Estimates, from a fitted model

Columns: ML-estimated point of fusion [K]; ML-estimated energy of formation [eV per atom]; ML-estimated total thermal conductivity [W/(m K)]; ML-estimated atomic volume [Å³ per atom]
K0.74Cs0.26Cl is 969 -2.27 2.2 33.5
Bi2Mo3S2 is 1171 -0.37 1.8 21.6
B2Ce is 2476 -0.70 32 12.76
Br6PdSe2 is 462 -0.29 1.2 30.9
N3O10Ru2Se6Y11 is 2023 -2.69 2.6 16.34
Br2ClNd is 941 -2.42 0.8 28.4
SnTe2 is 842 -0.21 1.7 31.5
Cs3F6La is 1155 -3.49 0.9 24.9